Learned estimates of DFT results (not first-principles results):

With ML-r2SCAN+rVV10, we obtain for the BaKO2(001) surface (space group P21/c, #14) an ionization energy of 2.11 eV.